Rough figures, taken from calculations and perturbed at random

According to approximate HSE06, the N_O-N_O pair in α-quartz SiO2 (remark: the host may rearrange around N_O–N_O(+3); N_O–N_O(+3) may not be converged; the host may rearrange around N_O–N_O(+2)) has a charge transition level (+3/+2) below the conduction band minimum of 6.7 eV. According to approximate HSE06, substitutional Si on the Al sublattice beside S on the N site in 2H-AlN has a E_C − ε(+1/0) of 1.31 eV. According to approximate HSE06, a complex of an extra, interstitial carbon atom and a nitrogen interstitial in 4H-SiC has a depth of the +1/-1 level below the CBM of 0.52 eV. According to approximate HSE06, a C_O substitution paired with a hydrogen atom at an interstitial site in monoclinic ZrO2 (P21/c) has a CBM-referenced depth of ε(+3/+1) of 2.96 eV.